Q: What does ML-HSE06 give for Ba<sub>Ag</sub> in AgBi<sub>2</sub>InS<sub>5</sub> (#36) (remark: further charges may be stable)?
A: The (0/+1) level relative to the valence band maximum is 1.80 eV.

Task: estimate the ML-r2SCAN with HSE06 band edges result for Ni<sub>Sc</sub> in Sc<sub>5</sub>C<sub>3</sub>N (#194) (remark: further charges may be stable).
Answer: (0/+1) level relative to the valence band maximum 0.16 eV

Task: estimate the ML-r2SCAN with HSE06 band edges result for Co<sub>In</sub> in MgZrIrIn (#216) (remark: further charges may be stable).
Answer: (0/+1) level relative to the valence band maximum 0.12 eV

Q: What does ML-HSE06 give for Mg<sub>Ag</sub> in Ag<sub>3</sub>NbSe<sub>2</sub>S<sub>2</sub> (#35) (remark: further charges may be stable)?
A: The (0/+1) level relative to the valence band maximum is 1.40 eV.

Q: What does ML-HSE06 give for V<sub>Ga</sub> in Sr<sub>2</sub>GaSiP (#11) (remark: further charges may be stable)?
A: The (0/+1) level relative to the valence band maximum is 0.42 eV.

Task: estimate the ML-r2SCAN with HSE06 band edges result for F<sub>O</sub> in KC<sub>3</sub>O<sub>4</sub>N<sub>5</sub> (#14) (remark: further charges may be stable).
Answer: (0/+1) level relative to the valence band maximum 1.07 eV

Task: estimate the ML-HSE06 result for Sn<sub>Zn</sub> in SrZnSnSe<sub>4</sub> (#23) (remark: further charges may be stable).
Answer: (0/+1) level relative to the valence band maximum 1.24 eV

Task: estimate the ML-r2SCAN with HSE06 band edges result for Al<sub>Ag</sub> in Ag<sub>2</sub>CdZn<sub>3</sub>In<sub>2</sub>Te<sub>8</sub> (#1) (remark: further charges may be stable).
Answer: (0/+1) level relative to the valence band maximum 1.32 eV

Q: What does ML-r2SCAN+rVV10 with HSE06 band edges give for Va_Br in ReSe2Br2 (P-1, triclinic) (remark: further charges may be stable)?
A: The (0/+1) level relative to the valence band maximum is 0.84 eV.

Task: estimate the ML-HSE06 result for Al<sub>Be</sub> in CdBeSe<sub>2</sub> (#43) (remark: further charges may be stable).
Answer: (0/+1) level relative to the valence band maximum 2.79 eV

Q: What does ML-r2SCAN+rVV10 with HSE06 band edges give for C<sub>O</sub> in CuLuO<sub>4</sub> (#12) (remark: further charges may be stable)?
A: The (0/+1) level relative to the valence band maximum is 1.43 eV.

Task: estimate the ML-HSE06 result for interstitial Sr in SrAl2S4 (P21/c) (remark: further charges may be stable).
Answer: (0/+1) level relative to the valence band maximum 3.99 eV

Task: estimate the ML-r2SCAN result for Hf<sub>Co</sub> in Co<sub>2</sub>O<sub>3</sub> (#12) (remark: further charges may be stable).
Answer: (0/+1) level relative to the valence band maximum 2.23 eV

Task: estimate the ML-DD-RSH-CAM result for V<sub>O</sub> in Al<sub>4</sub>(P<sub>2</sub>O<sub>6</sub>)<sub>3</sub> (#5) (remark: further charges may be stable).
Answer: (0/+1) level relative to the valence band maximum 3.06 eV

Q: What does ML-HSE06 give for O vacancy in K4ThMo4O16 (C2/c) (remark: further charges may be stable)?
A: The (0/+1) level relative to the valence band maximum is 4.34 eV.

Q: What does ML-DD-RSH-CAM give for Si<sub>K</sub> in K<sub>2</sub>SiTe<sub>5</sub> (#140) (remark: further charges may be stable)?
A: The (0/+1) level relative to the valence band maximum is 0.75 eV.

Q: What does ML-DD-RSH-CAM give for Pm<sub>Zn</sub> in Cu<sub>4</sub>ZnO<sub>3</sub> (#166) (remark: further charges may be stable; 4f levels left out)?
A: The (0/+1) level relative to the valence band maximum is 2.12 eV.

Q: What does ML-r2SCAN with HSE06 band edges give for Ca<sub>Na</sub> in NaAlGe (#216) (remark: further charges may be stable)?
A: The (0/+1) level relative to the valence band maximum is 0.40 eV.

Q: What does ML-HSE06 give for V<sub>Sr</sub> in SrZnBe<sub>2</sub>F<sub>8</sub> (#12) (remark: further charges may be stable)?
A: The (0/+1) level relative to the valence band maximum is 0.60 eV.

Q: What does ML-r2SCAN+rVV10 with HSE06 band edges give for I<sub>Te</sub> in CsAg<sub>5</sub>Te<sub>3</sub> (#136) (remark: further charges may be stable)?
A: The (0/+1) level relative to the valence band maximum is 0.48 eV.

Q: What does ML-r2SCAN with HSE06 band edges give for Cl<sub>O</sub> in TiGe<sub>2</sub>O<sub>6</sub> (#15) (remark: further charges may be stable)?
A: The (0/+1) level relative to the valence band maximum is 3.96 eV.

Task: estimate the ML-r2SCAN with HSE06 band edges result for N<sub>O</sub> in Ba<sub>4</sub>Ti<sub>3</sub>O<sub>10</sub> (#42) (remark: further charges may be stable).
Answer: (0/+1) level relative to the valence band maximum 1.46 eV

Task: estimate the ML-DD-RSH-CAM result for H<sub>i</sub> in Ca<sub>3</sub>BiN (#221) (remark: further charges may be stable).
Answer: (0/+1) level relative to the valence band maximum 0.98 eV

Task: estimate the ML-HSE06 result for N<sub>O</sub> in C<sub>6</sub>H<sub>12</sub>O<sub>2</sub> (#2) (remark: further charges may be stable).
Answer: (0/+1) level relative to the valence band maximum 0.79 eV

Q: What does ML-r2SCAN with HSE06 band edges give for Sb<sub>Sn</sub> in SnB<sub>4</sub>O<sub>7</sub> (#31) (remark: further charges may be stable)?
A: The (0/+1) level relative to the valence band maximum is 3.24 eV.

Q: What does ML-r2SCAN with HSE06 band edges give for La on Ba's site in BaMo3O10 (P21/c) (remark: further charges may be stable)?
A: The (0/+1) level relative to the valence band maximum is 3.26 eV.

Q: What does ML-r2SCAN+rVV10 with HSE06 band edges give for V<sub>Ge</sub> in MgGeAsP (#24) (remark: further charges may be stable)?
A: The (0/+1) level relative to the valence band maximum is 0.33 eV.

Task: estimate the ML-HSE06 result for H<sub>i</sub> in Pb<sub>2</sub>ZrTcO<sub>6</sub> (#160) (remark: further charges may be stable).
Answer: (0/+1) level relative to the valence band maximum 2.12 eV

Task: estimate the ML-r2SCAN with HSE06 band edges result for Ca<sub>Zn</sub> in AgZn<sub>2</sub>GaSe<sub>4</sub> (#121) (remark: further charges may be stable).
Answer: (0/+1) level relative to the valence band maximum 0.01 eV

Task: estimate the ML-r2SCAN with HSE06 band edges result for Pd on Ca's site in CaNiPd3O8 (R-3m) (remark: further charges may be stable).
Answer: (0/+1) level relative to the valence band maximum 1.04 eV

Q: What does ML-HSE06 give for As on In's site in InAl2As3 (Cc) (remark: further charges may be stable)?
A: The (0/+1) level relative to the valence band maximum is 0.92 eV.

Task: estimate the ML-r2SCAN+rVV10 with HSE06 band edges result for H<sub>i</sub> in SbI<sub>3</sub> (#148) (remark: further charges may be stable).
Answer: (0/+1) level relative to the valence band maximum 1.31 eV